Sc-Hf-Zn compound Sc5HfZn6 [Cmmm]
functional: ML-r2SCAN
sunlight absorbed by an opaque piece: 48 %

Ca-Zn-Hf compound CaZn10Hf2 [Fmmm]
functional: ML-r2SCAN
transverse sound speed: 2.6 km/s